Approximate values from a learned model for materials that may not exist (not calculations).

- Zr$_{3}$Al$_{3}$N$_{5}$ in P6$_{3}$/mmc, hexagonal, (10$\bar{1}$0)-oriented surface: ML-r²SCAN work function 3.2 eV
- YZnSi$_{3}$ in I4mm, tetragonal, (100)-oriented surface: ML-r²SCAN work function 4.1 eV